Machine-learning estimates, not calculations

| Compound | Space group | Case | Theory | Remark | Result |
|---|---|---|---|---|---|
| 4H-SiC | - | pair made of the Fe interstitial and the vanadium interstitial | estimated HSE06 | - | association energy for Fe(i)^+ + vanadium(i)^2+ -> (Fe(i)–vanadium(i))^3+ (positive if bound) -0.24 eV |
| cuprite Cu2O | - | interstitial B in the +1 charge state | ML-HSE06 | - | migration enthalpy 1.16 eV |
| C | Fd-3m | N on C's site next to interstitial Cu | ML-predicted HSE06 | - | energy gain upon N_C(0) + Cu_i(+1) → N_C–Cu_i(+1) 1.45 eV |
| wurtzite AlN | - | substitutional B on the Al sublattice next to Mn in place of one Al atom | estimated HSE06 | shallow levels aren't counted | transition level above valence band (+1/0) 1.39 eV |
| monoclinic ZrO2 | - | nearest-neighbor pair of an extra, interstitial oxygen atom and a lithium interstitial | ML-estimated HSE06 | shallow levels aren't counted | E(+2/+1) − E_VBM 0.71 eV |
| sapphire (Al2O3) | - | F_O-Cl_i pair | ML-estimated HSE06 | shallow levels aren't counted | ε(+1/0) above the valence band maximum 3.75 eV |
| monoclinic HfO2 | P21/c | complex of Nb substituting for Hf and a Li_i interstitial | ML-estimated HSE06 | shallow levels aren't counted | +2/+1 level below the conduction band minimum 2.21 eV |
| hexagonal La2O3 | - | nearest-neighbor pair of a K atom at an interstitial site and Ti in place of one La atom | ML-estimated HSE06 | shallow levels aren't counted | position of the +1/0 level above the VBM 4.32 eV |
| Hf0.5Zr0.5O2 in hafnia's polar orthorhombic form, with Hf and Zr in alternate (001) planes | - | complex of La substituting for Hf and a vacant Zr site | ML-estimated HSE06 | shallow levels aren't counted | transition level above valence band (0/-1) 1.07 eV |
| rutile GeO2 | - | single Mn interstitial paired with I substituting for O at nearest-neighbour distance | ML-HSE06 | shallow levels aren't counted | transition level above valence band (+4/+3) 0.82 eV |
| α-quartz SiO2 | - | Nb occupying one Si site in the first coordination shell of substitutional P on the Si site | ML-estimated HSE06 | - | complex binding energy, Nb_Si(0) + P_Si(-1) → Nb_Si–P_Si(-1) 1.51 eV |
| anatase TiO2 | - | Ga on Ti's site next to S on O's site | ML-estimated HSE06 | - | binding energy with pair and constituents neutral 1.63 eV |
| wurtzite GaN | - | O interstitial beside Al at a Ga site | ML-HSE06 | - | neutral binding energy 0.31 eV |
| diamond cubic Si | - | interstitial Na atom as a nearest neighbour of P occupying one Si site | estimated HSE06 | - | binding energy (positive if they attract) (P_Si(+1) + Na_i(+1) → P_Si–Na_i(+2)) -0.54 eV |
| molybdenite (MoS2) | P63/mmc | Ga_Mo substitutional defect next to the S vacancy | ML-estimated HSE06 | - | binding energy (positive if they attract) (Ga_Mo(0) + v_S(0) → Ga_Mo–v_S(0)) 1.18 eV |
| beta-Ga2O3 | C2/m | nearest-neighbor pair of an extra, interstitial N atom and substitutional F on the O sublattice | estimated HSE06 | shallow levels aren't counted | position of the +2/+1 level above the VBM 1.87 eV |
| InGaZnO4 | P2/m | Sc in place of one In atom beside Mg substituting for Ga, an ordered alloy | ML-predicted HSE06 | - | neutral-state association energy 0.09 eV |
| zinc-blende GaAs | F-43m | Nb on Ga's site next to interstitial O | surrogate HSE06 | - | E_B (neutral) 0.34 eV |
| Ge | Fd-3m | substitutional Cu on the Ge sublattice diffusing with a Ge vacancy in the +1 charge state, diamond-cubic | estimated r2SCAN | - | diffusion barrier 0.82 eV |
| Sc2O3 | Ia-3 | Na substituting Sc and migrating via a Sc vacancy in the -5 charge state, bixbyite | ML-predicted r2SCAN | - | migration barrier 2.34 eV |